- PbZn2F8 (P21/c): ML-r2SCAN+U and HSE06 n 1.564
- IrPO4 (Imma, No. 74): ML-r²SCAN n 2.03
- CdGeP2 (I-42d): ML-r2SCANh, of the electrons alone, at long wavelengths n 3.16
- Mg2NbMoO6 (R3): ML-HSE06 n 2.20